Machine-learning estimates for real and hypothetical materials

Q: What does ML-r2SCAN with HSE06 band edges give for a film of Mn2Ga5 on GaN(000-1) (remark: this method failed a lab check)?
A: The electron Schottky barrier is 0.7 eV.